{"formula": "sodium niobate/Ba0.5Sr0.5Sn0.25Ti0.75O3 on KTaO3(001)", "xc": "an ML model of a dielectric-dependent hybrid+SOC", "remark": "this method failed a lab check", "valence band offset (NaNbO3 relative to Ba0.5Sr0.5Sn0.25Ti0.75O3) [eV]": 0.06}